Rough figures, taken from calculations and perturbed at random

Task: estimate the approximate HSE06 result for a Zn–F defect pair (Zn(Ga)–F(N)) in wurtzite gallium(III) nitride [No. 186].
Answer: charge-state transition level (+/−) referenced to the VBM 2.91 eV

Q: What does approximate HSE06 give for a H–Ta defect pair (Hᵢ–Ta(Hf)) in HfZrO₄ (HZO) [No. 7] (ordered alloy) (remark: some electrons of Ta_Hf–H_i(-5) may be the host's own; Ta_Hf–H_i(-5) may not be converged; some electrons of Ta_Hf(-4) may be the host's own)?
A: The complex binding energy for (Ta(Hf)-Hᵢ)[5−] formed from Ta(Hf)[4−] + Hᵢ[−] (energy released on pairing) is 0.05 eV.

Task: estimate the approximate HSE06 result for a vacancy of C next to interstitial H in C [Fd-3m].
Answer: charge-state transition level (0/−) referenced to the VBM 2.27 eV

Task: estimate the approximate r²SCAN result for Si hopping between interstitial positions in bixbyite indium(III) oxide (charge state +4).
Answer: migration barrier in all three dimensions 2.55 eV

Q: What does approximate HSE06 give for a H–H defect pair (Hᵢ–Hᵢ) in bixbyite yttria?
A: The complex binding energy for neutral pair from neutral constituents (energy released on pairing) is 3.87 eV.

Task: estimate the approximate HSE06 result for an Y–Y defect pair (Y(Ca)–Y(Ca)) in CaF₂ (calcium fluoride) [No. 225] (remark: the host may rearrange around Y_Ca–Y_Ca(0)).
Answer: charge-state transition level (2+/0) referenced to the VBM 8.05 eV

Task: estimate the approximate HSE06 result for a W vacancy in 2H-tungsten diselenide [No. 194].
Answer: charge-state transition level (−/2−) referenced to the VBM 0.96 eV

Task: estimate the approximate HSE06 result for a H–Ga defect pair (Hᵢ–Ga(Cd)) in zinc-blende cadmium telluride.
Answer: complex binding energy for (Ga(Cd)-Hᵢ)[0] formed from Ga(Cd)[+] + Hᵢ[−] (energy released on pairing) 1.12 eV

Q: What does approximate HSE06 give for a Ti–C defect pair (Ti(Al)–C(Al)) in α-aluminum oxide [No. 167] (remark: C_Al–Ti_Al(0) has rearranged away from the named sites; C_Al–Ti_Al(-1) has rearranged away from the named sites)?
A: The charge-state transition level (0/−) referenced to the VBM is 5.48 eV.

Task: estimate the approximate r²SCAN result for Ru migration by the interstitial mechanism in HfO2 [P21/c] (monoclinic, charge +1, unpaired electrons: 1).
Answer: E_mig within the (1 0 0) plane 3.35 eV

Task: estimate the approximate HSE06 result for P hopping between interstitial positions in rutile stannic oxide (charge state +3) (remark: At the lowest form or the saddle a carrier is only weakly bound, and spreads over much of the supercell).
Answer: [0 0 1] migration barrier 2.17 eV

Task: estimate the approximate HSE06 result for Cl on O's site next to Nb on Zr's site in monoclinic ZrO2 [P21/c].
Answer: complex binding energy for neutral pair from neutral constituents (energy released on pairing) 0.99 eV

Q: What does approximate HSE06 give for a H–P defect pair (Hᵢ–P(Si)) in ZrSiO₄ (zirconium orthosilicate) [No. 141]?
A: The complex binding energy for (P(Si)-Hᵢ)[2+] formed from P(Si)[+] + Hᵢ[+] (energy released on pairing) is -0.08 eV.

Task: estimate the approximate HSE06 result for an O–O defect pair (O(N)–O(N)) in cubic boron nitride.
Answer: complex binding energy for (O(N)-O(N))[2+] formed from O(N)[+] + O(N)[+] (energy released on pairing) -0.62 eV

Q: What does approximate HSE06 give for Ti on Mg's site next to interstitial H in MgO [Fm-3m]?
A: The charge-state transition level (0/−) referenced to the VBM is 5.07 eV.

Task: estimate the approximate HSE06 result for F on O's site next to interstitial H in wurtzite BeO [P63mc].
Answer: complex binding energy for (F(O)-Hᵢ)[2+] formed from F(O)[+] + Hᵢ[+] (energy released on pairing) -1.04 eV

Task: estimate the approximate HSE06 result for the Cu–vacancy pair moving on the Zn sublattice in zinc-blende ZnSe (charge state -3) (remark: The guest and the vacancy have formal charges of one sign, so they may repel, and be kept together only by the definition).
Answer: migration barrier in all three dimensions 0.55 eV

Q: What does approximate HSE06 give for a P–C defect pair (P(Si)–C(N)) in β-silicon nitride (remark: some electrons of C_N–P_Si(-4) may be the host's own; C_N–P_Si(-4) may not be converged; some electrons of P_Si(-3) may be the host's own)?
A: The complex binding energy for (C(N)-P(Si))[4−] formed from C(N)[−] + P(Si)[3−] (energy released on pairing) is -1.28 eV.

Q: What does approximate HSE06 give for a C–In defect pair (Cᵢ–In(Si)) in diamond cubic silicon [No. 227]?
A: The complex binding energy for neutral pair from neutral constituents (energy released on pairing) is 1.66 eV.

Q: What does approximate HSE06 give for a P–C defect pair (P(Ge)–C(Si)) in zinc-blende SiGe (ordered alloy) (remark: C_Si–P_Ge(+1) can rearrange into a lower defect; C_Si(0) can rearrange into a lower defect)?
A: The complex binding energy for E_F at midgap (energy released on pairing) is -0.44 eV.

Q: What does approximate HSE06 give for Pt hopping between interstitial positions in α-quartz silicon dioxide (charge state +2)?
A: The [0 0 1] migration barrier is 1.1 eV.

Q: What does approximate HSE06 give for F on C's site next to Mg on Si's site in 4H-SiC [P63mc]?
A: The complex binding energy for (F(C)-Mg(Si))[+] formed from F(C)[3+] + Mg(Si)[2−] (energy released on pairing) is 3.94 eV.

Task: estimate the approximate HSE06 result for a La–Al defect pair (La(Sr)–Al(Ti)) in tetragonal STO (remark: sensitive to the host's soft mode; the perfect host can distort, which the reference lacks).
Answer: complex binding energy for E_F at midgap (energy released on pairing) -0.03 eV

Task: estimate the approximate HSE06 result for a N–Hf defect pair (N(O)–Hf(Ge)) in hexagonal germania.
Answer: complex binding energy for (Hf(Ge)-N(O))[−] formed from Hf(Ge)[0] + N(O)[−] (energy released on pairing) -0.5 eV